Surrogate-model predictions

When ErMg(100) (Pm-3m) covered by Cr3C(011) (Pnma) is calculated with ML-predicted r2SCAN+rVV10, the work of separation is 3.59 J/m².
We ran ML-predicted r2SCAN+rVV10 on Al2O3(100) (C2/m) covered by Pd20Te7(11-20) (R-3) (remark: this method failed a lab check: work of separation) and found that its work of separation is 0.56 J/m².
We ran ML-predicted r2SCAN+rVV10 on Co2B(211) (I4/mcm) covered by Hf(10-10) (P6_3/mmc) and found that its work of separation is 4.74 J/m².
We ran ML-predicted r2SCAN+rVV10 on ScAlN2(010) (Pmc2_1) [wurtzite (10-10)] covered by PtS(101) (P4_2/mmc) and found that its work of separation is 1.68 J/m².
When Ag(100) (Fm-3m) covered by LaMg(100) (Pm-3m) is calculated with ML-predicted r2SCAN+rVV10, the work of separation is 2.07 J/m².
We ran ML-predicted r2SCAN+rVV10 on NbN(10-12) (P-6m2) covered by TaS3(10-2) (P2_1/m) and found that its work of separation is 2.31 J/m².
We ran ML-predicted r2SCAN+rVV10 on Fm-3m TaC(100) on I-42m NiSi3P4(100) (remark: this method failed a lab check: work of separation) and found that its work of separation is 1.15 J/m².
When PdGe(101) (Pnma) covered by Sr(10-10) (P6_3/mmc) is calculated with ML-predicted r2SCAN+rVV10, the work of separation is 2.17 J/m².